Machine-learning estimates.

With ML-r2SCAN with HSE06's shift, we obtain for melt-quenched amorphous Si<sub>0.71</sub>Ca<sub>0.29</sub>O<sub>1.244</sub>N<sub>0.311</sub> (remark: a learned potential made the glass; this method failed a lab check) a predicted Tauc gap of 5.7 eV.